Q: What does ML-DFT-r2SCAN give for Co2ZnSn5 (space group P42/m)?
A: The magnetisation is 0.020 T.